non-crystalline Zr$_{24.6}$Hf$_4$Si$_3$Nb$_2$O$_{62.4}$N$_4$ by ML-r²SCAN with HSE06's shift (remark: a learned potential made the glass; this method failed a lab check) → estimated Tauc optical gap 4.15 eV
orthorhombic ordered LiMg$_{0.5}$Hg$_{0.375}$Zn$_{0.125}$P (#36) by ML-r2SCAN meta-GGA → high-frequency dielectric constant 8.6
(010)-oriented orthorhombic Ho$_3$Pt$_2$ surface (#63) by ML-r2SCAN meta-GGA → work function Φ 3.15 eV
(210)-oriented cubic Sn$_3$Ir$_4$Ta$_4$Sb surface (#215) by ML-r2SCAN meta-GGA → surface formation energy 2.12 J m⁻²
cubic Ca$_4$SiP$_4$ (#218) by ML-r2SCAN meta-GGA → modulus of rigidity (G) 37.0 GPa
InLu3Sb4 (P-43m), (100) surface, from the bulk band edges by ML-HSE06 hybrid DFT → ionization potential (IP) 4.91 eV
monoclinic HfAg$_2$Ba$_2$S$_5$ (#7) by ML-HSE06 hybrid DFT → estimated band-gap energy 1.55 eV
ScZrRu (P3m1) by ML-r2SCAN meta-GGA → intrinsic resistivity at 300 K 33.0 μΩ·cm
trigonal Mo$_3$HgRb$_6$Se$_6$S$_3$ (#164), for T = 300 K by ML-r²SCAN+rVV10 → κ$_{lat}$ without phonon-isotope scattering 0.44 W m⁻¹ K⁻¹
amorphous Sb42Si16P9Te33 by ML-r²SCAN with HSE06's shift (remark: a learned potential made the glass; this method failed a lab check) → estimated Tauc optical gap 0.48 eV
R-3m SrCN2(01-12) on F-43m ZnSe(110) by ML-r²SCAN+rVV10 with HSE06 band edges → valence-band offset (film minus the substrate) -1.26 eV
AgAsP2Se6 (R-3) by ML-r²SCAN+rVV10 → estimated band-gap energy 1.40 eV
triclinic C$_{20}$H$_{24}$F$_6$Zr$_6$O$_2$Te (#2) by ML-r²SCAN+rVV10 → effective mass of a hole (m*$_h$) 7.9 m0
(110)-oriented tetragonal K$_4$OCl$_2$ surface (#139), from the bulk band edges by ML-HSE06 hybrid DFT → ionization potential (IP) 2.58 eV
tetragonal S$_2$Sb (#139) by ML-r²SCAN+rVV10 → estimated band-gap energy 0.00 eV
triclinic ReSi$_{23}$O$_{48}$ (#1) by ML-r2SCAN meta-GGA → optical dielectric constant calculated with r2SCAN 2.46
CsLaTh2O6 (P21/m), Ga on La's site by an ML model of the study of a defect (r²SCAN, against HSE06's band edges) (remark: further charges may be stable) → formation energy of the defect with the Fermi level at mid-gap, under growth conditions that favour it 1.80 eV
HfTi2AlC (Cmcm), (010) surface by ML-r2SCAN meta-GGA → work function Φ 4.27 eV
BaF$_2$(111)/ZnPdF$_6$(0001) interface by ML-r²SCAN+rVV10 (remark: this method failed a lab check) → work per unit area to separate the interface into two free surfaces 0.53 J m⁻²
orthorhombic AuW$_{33}$V$_6$AlCa$_3$N$_3$ (#38) by ML-r2SCAN meta-GGA → compression modulus 233 GPa
tetragonal CaB$_2$C$_2$ (#140), germanium replacing boron by ML-HSE06 hybrid DFT (remark: further charges may be stable) → (+/0) charge transition level above the VBM 0.98 eV
trigonal Pt$_3$FeGaY (#157) by ML-r2SCAN meta-GGA → intrinsic resistivity at 300 K 35.5 μΩ·cm
GdHCl2 (P63/mmc) by ML-r²SCAN+rVV10 → effective mass of a hole (m*$_h$) 2.14 m0
La3MnN (R-3c), (10-11) surface by ML-r²SCAN+rVV10 → surface formation energy 1.00 J m⁻²
β-Al$_x$In$_{1-x}$GaO$_3$ (x = 0.5)/β-(Al$_x$Ga$_{1-x}$)$_2$O$_3$ (x = 0.125) heterojunction, (−201) orientation, at the in-plane lattice constant of β-Al$_{0.75}$Ga$_{1.25}$O$_3$ by an ML model of a dielectric-dependent hybrid + SOC (remark: this method failed a lab check) → valence-band offset (first layer minus the second layer) 0.49 eV
RaEuGeZrO6 (F-43m) by ML-r2SCAN meta-GGA → effective mass of a hole (m*$_h$) 26.9 m0
P4mm PbTiO3(100) on I-42d CuGaS2(110) by ML-r²SCAN+rVV10 with HSE06 band edges → valence-band offset (film minus the substrate) -1.15 eV
tetragonal AgCs$_2$Cl$_3$ (#81) by ML-r²SCAN+rVV10 → effective mass of a hole (m*$_h$) 6.2 m0
FePt(001) deposited on ZrSiO$_4$(110) by ML-r²SCAN+rVV10 with HSE06 band edges (remark: this method failed a lab check) → n-type barrier height 1.64 eV
Ba$_2$In$_2$O$_5$(100)/GaAs(100) interface, lattice match 2 by ML-r²SCAN+rVV10 (remark: this method failed a lab check) → work per unit area to separate the interface into two free surfaces 2.70 J m⁻²
Pm-3n W(100) on Cc Cu2GeSe3(010) by ML-r²SCAN+rVV10 (remark: this method failed a lab check) → work per unit area to separate the interface into two free surfaces 3.11 J m⁻²
Sr$_2$PdO$_3$(001)/KTaO$_3$(100) interface by ML-r²SCAN+rVV10 (remark: this method failed a lab check) → work per unit area to separate the interface into two free surfaces 0.59 J m⁻²